A fitted model's guesses (not first-principles results):

amorphous SiO₂/HfO₂ gate stack with 50% Ce–50% Ge oxide dipole layer; ML-DFT-r2SCAN (remark: a learned potential made the glass; this method failed a lab check; the HfO2 is largely crystalline); gate threshold voltage shift: -0.401 V